Surrogate-model predictions

crystal, symmetry, case, method, result
wurtzite gallium nitride, P6₃mc, Mn–Cu complex (MnGa–CuGa), ML-predicted HSE06, binding energy (positive if they attract) (Cu_Ga(-2) + Mn_Ga(-1) → Cu_Ga–Mn_Ga(-3)) -0.88 eV
zinc-blende SiGe, F-43m, "C on Si's site next to S on Si's site, an ordered alloy", ML-HSE06, binding energy (positive if they attract) (between neutral defects) 0.24 eV
wurtzite aluminum nitride, P6₃mc, O–Ga complex (ON–GaN), ML-predicted HSE06, binding energy (positive if they attract) (Ga_N(0) + O_N(+1) → Ga_N–O_N(+1)) 0.35 eV
4H-silicon carbide, -, Sb–N complex (SbSi–NC), surrogate HSE06, binding energy (positive if they attract) (N_C(+1) + Sb_Si(+1) + 2 e⁻ → N_C–Sb_Si(0)) 1.23 eV
monoclinic zirconia, P2₁/c, Si–In complex (SiO–InZr), ML-HSE06, binding energy (positive if they attract) (In_Zr(-1) + Si_O(-1) → In_Zr–Si_O(-2)) 0.42 eV
β-gallium oxide, C2/m, Fe–Re complex (Feᵢ–Re_Ga), ML-estimated HSE06, binding energy (positive if they attract) (Re_Ga(+2) + Fe_i(+1) → Re_Ga–Fe_i(+3)) -0.87 eV
θ-Al2O3, C2/m, Fe on Al's site next to Si on O's site, surrogate HSE06, binding energy (positive if they attract) (Fe_Al(0) + Si_O(0) → Fe_Al–Si_O(0)) 1.25 eV
InGaZnO4, P2/m, "Ge on Zn's site next to interstitial Na, an ordered alloy", ML-predicted HSE06, binding energy (positive if they attract) (Ge_Zn(+2) + Na_i(+1) → Ge_Zn–Na_i(+3)) -0.74 eV
zircon-type ZrSiO₄, -, Te–Mo complex (TeO–MoSi), ML-predicted HSE06, binding energy (positive if they attract) (Mo_Si(-2) + Te_O(0) → Mo_Si–Te_O(-2)) 1.23 eV
wurtzite zinc oxide, P6₃mc, Fe–Na complex (Feᵢ–Na_Zn), ML-estimated HSE06, binding energy (positive if they attract) (Na_Zn(-1) + Fe_i(+3) → Na_Zn–Fe_i(+2)) 2.02 eV
cubic yttrium oxide, -, S–Hf complex (SO–HfY), ML-HSE06, binding energy (positive if they attract) (Fermi level at mid-gap) 0.3 eV
monoclinic ordered Hf₀.₅Zr₀.₅O₂, Pc, "Mn–Lu complex (Mnᵢ–Lu_Hf), an ordered alloy", surrogate HSE06, binding energy (positive if they attract) (Lu_Hf(-1) + Mn_i(+3) → Lu_Hf–Mn_i(+2)) 0.73 eV
orthorhombic disilicon dinitride oxide, Cmc2₁, N–In complex (NO–InSi), ML-HSE06, binding energy (positive if they attract) (In_Si(-1) + N_O(-1) → In_Si–N_O(-2)) -1.27 eV
diamond-cubic germanium, Fd-3m, defect pair of a substitutional Zn dopant and a substitutional vanadium dopant, ML-estimated HSE06, binding energy (positive if they attract) (vanadium_Ge(+1) + Zn_Ge(-2) → vanadium_Ge–Zn_Ge(-1)) 0.91 eV
cubic scandium oxide, -, H–C complex (Hᵢ–C_Sc), estimated HSE06, binding energy (positive if they attract) (between neutral defects) 5.3 eV
c-boron nitride, -, Ta–Mo complex (TaB–MoB), ML-estimated HSE06, binding energy (positive if they attract) (Mo_B(+1) + Ta_B(+2) → Mo_B–Ta_B(+3)) -0.76 eV